Estimates, from a fitted model

ML-estimated Hill shear modulus [gigapascals]:
Nb0.85Mo0.15 41
P0.99Sb0.01 21
Dy0.1Ho1.9Ni1.78In 39
H4GaSb3 13
NaNdI4 7.0
Zr3GeC2 120
ZrGeMo 100
CuGeGa2 38